1. LaYO3(001) (Pnma) on a CuInSe2(101) (I-42d) substrate: ML-r2SCAN+rVV10 with HSE06 band edges valence band offset E_v(LaYO3) − E_v(CuInSe2) -1.95 eV
2. Pd3P2S8(0001) (P-3m1) on a BaTiO3(100) (Amm2) substrate: ML-r2SCAN+rVV10 with HSE06 band edges valence band offset E_v(Pd3P2S8) − E_v(BaTiO3) -0.28 eV
3. Pbcn MgNb2O6(100) on Pm-3m BaSnO3(110), fit 4: ML-r2SCAN+rVV10 with HSE06 band edges valence band offset E_v(MgNb2O6) − E_v(BaSnO3) -0.32 eV
4. Rb2PtS2(001) (Immm) on a MoTe2(0001) (P63/mmc) substrate: ML-r2SCAN+rVV10 with HSE06 band edges valence band offset E_v(Rb2PtS2) − E_v(MoTe2) 0.50 eV
5. Sb2Te2Se(0001) (R-3m) on a SrWO4(001) (I41/a) substrate: ML-r2SCAN+rVV10 with HSE06 band edges valence band offset E_v(Sb2Te2Se) − E_v(SrWO4) 3.55 eV
6. BaH2(100) (Pnma) on a CdCN2(01-12) (R-3m) substrate, fit 2: ML-r2SCAN+rVV10 with HSE06 band edges valence band offset E_v(BaH2) − E_v(CdCN2) -0.16 eV
7. Fm-3m CdF2(111) on P-3m1 Ge2Sb2Te5(0001): ML-r2SCAN+rVV10 with HSE06 band edges valence band offset E_v(CdF2) − E_v(Ge2Sb2Te5) -4.49 eV
8. La2O2Se(0001) (P-3m1) on a NaLuS2(10-14) (R-3m) substrate: ML-r2SCAN+rVV10 with HSE06 band edges valence band offset E_v(La2O2Se) − E_v(NaLuS2) 0.10 eV
9. RbCaF3(100) (Pm-3m) on a CsO(010) (Immm) substrate: ML-r2SCAN+rVV10 with HSE06 band edges valence band offset E_v(RbCaF3) − E_v(CsO) -5.21 eV
10. AgAlTe2(110) (I-42d) on a Si3N4(11-20) (P63/m) substrate: ML-r2SCAN+rVV10 with HSE06 band edges valence band offset E_v(AgAlTe2) − E_v(Si3N4) 1.75 eV
11. MoS2(0001) (P63/mmc) on a ZnSnSb2(100) (I-42d) substrate: ML-r2SCAN+rVV10 with HSE06 band edges valence band offset E_v(MoS2) − E_v(ZnSnSb2) -0.97 eV
12. RbO(011) (Immm) on a Pb2ZrTiO6(110) (I4mm) [perovskite (100)] substrate: ML-r2SCAN+rVV10 with HSE06 band edges valence band offset E_v(RbO) − E_v(Pb2ZrTiO6) 0.88 eV
13. BiOI(001) (P4/nmm) on a BiVO4(010) (C2/c) substrate: ML-r2SCAN+rVV10 with HSE06 band edges valence band offset E_v(BiOI) − E_v(BiVO4) 0.72 eV
14. SiB3(010) (Imma) on a SiS2(110) (Ibam) substrate: ML-r2SCAN+rVV10 with HSE06 band edges valence band offset E_v(SiB3) − E_v(SiS2) 1.35 eV
15. Pnnm OsSb2(110) on F-43m GaAs(110): ML-r2SCAN+rVV10 with HSE06 band edges valence band offset E_v(OsSb2) − E_v(GaAs) -0.40 eV
16. MgBr2(0001) (P-3m1) on an Y2O3(110) (Ia-3) substrate: ML-r2SCAN+rVV10 with HSE06 band edges valence band offset E_v(MgBr2) − E_v(Y2O3) -2.06 eV